Surrogate-model predictions

SnSe(100) (Pnma) with an AlTaO₄(001) (Pbcn) overlayer / estimated r²SCAN+rVV10 / work of separation per unit area 0.35 J/m2